Estimated by a model fitted to DFT

[ML-predicted r²SCAN+rVV10] ilmenite-type CaSnO3(01-12) with a SrAg5(10-10) overlayer (remark: this method failed a lab check: work of separation): ideal work of separation (W_sep) = 1.58 J m-2
[ML-predicted r²SCAN+rVV10] NbC(100) with a Na(110) overlayer: ideal work of separation (W_sep) = 0.99 J m-2
[ML-predicted r²SCAN+rVV10] MnTe(10-12) with a Cu2CdSiS4(110) overlayer: ideal work of separation (W_sep) = 0.5 J m-2
[ML-predicted r²SCAN+rVV10] Ti9Se2(010) with a LaSn3(100) overlayer: ideal work of separation (W_sep) = 1.91 J m-2
[ML-predicted r²SCAN+rVV10] P21212 Pd7Se4(110) on Pnma SrCO3(001) (remark: this method failed a lab check: work of separation): ideal work of separation (W_sep) = 0.73 J m-2
[ML-predicted r²SCAN+rVV10] YScO3(001) with a KZnF3(110) overlayer: ideal work of separation (W_sep) = 2.27 J m-2
[ML-predicted r²SCAN+rVV10] AlTaO4(010) with a TiH2(112) overlayer (remark: this method failed a lab check: work of separation): ideal work of separation (W_sep) = 1.67 J m-2
[ML-predicted r²SCAN+rVV10] Mg2Ge(110) with a BaAg2(011) overlayer (remark: this method failed a lab check: work of separation): ideal work of separation (W_sep) = 1.1 J m-2
[ML-predicted r²SCAN+rVV10] TaNi3(001) with a Cu(111) overlayer: ideal work of separation (W_sep) = 4.15 J m-2
[ML-predicted r²SCAN+rVV10] Sr3V2O8(0001) with a Co2FeAl(100) overlayer (remark: this method failed a lab check: work of separation): ideal work of separation (W_sep) = 0.9 J m-2
[ML-predicted r²SCAN+rVV10] Cu2SiS3(010) with a HoHg(110) overlayer (remark: this method failed a lab check: work of separation): ideal work of separation (W_sep) = 2.01 J m-2
[ML-predicted r²SCAN+rVV10] Pm-3m Rb3AuO(100) on P-31m SrSb2O6(10-12): ideal work of separation (W_sep) = 1.19 J m-2
[ML-predicted r²SCAN+rVV10] Os(0001) coating on CaZrO3(001) (remark: this method failed a lab check: a work of adhesion's change between two substrates): separation work = 1.66 J m-2
[ML-predicted r²SCAN+rVV10] LaAsTe(001) with a KTbS2(10-14) overlayer: ideal work of separation (W_sep) = 0.86 J m-2
[ML-predicted r²SCAN+rVV10] I4/mmm In(101) on F-43m NbFeSb(110) (remark: this method failed a lab check: work of separation): ideal work of separation (W_sep) = 1.86 J m-2
[ML-predicted r²SCAN+rVV10] Fm-3m ThP(100) on P63/mmc NiSb(10-11): ideal work of separation (W_sep) = 2.21 J m-2
[ML-predicted r²SCAN+rVV10] YGa2(11-20) with a TiB(001) overlayer: ideal work of separation (W_sep) = 3.06 J m-2
[ML-predicted r²SCAN+rVV10] P4/nmm BaHI(001) on P43212 Y2Ge2O7(001): ideal work of separation (W_sep) = 0.58 J m-2
[ML-predicted r²SCAN+rVV10] InGaO3(0001) with a LaPb3(111) overlayer (remark: this method failed a lab check: work of separation): ideal work of separation (W_sep) = 1.09 J m-2
[ML-predicted r²SCAN+rVV10] NaTmS2(10-14) with a Nb2Se(001) overlayer (remark: this method failed a lab check: work of separation): ideal work of separation (W_sep) = 0.79 J m-2
[ML-predicted r²SCAN+rVV10] MgI2(0001) with a LiPb(11-20) overlayer (remark: this method failed a lab check: work of separation): ideal work of separation (W_sep) = 0.21 J m-2
[ML-predicted r²SCAN+rVV10] TiSi(001) with a TaSi2(10-10) overlayer: ideal work of separation (W_sep) = 3.34 J m-2
[ML-predicted r²SCAN+rVV10] ZrSiS(001) with a TbHg(110) overlayer: ideal work of separation (W_sep) = 1.54 J m-2
[ML-predicted r²SCAN+rVV10] Na3OCl(110) with a CuAl(11-2) overlayer (remark: this method failed a lab check: work of separation): ideal work of separation (W_sep) = 1.14 J m-2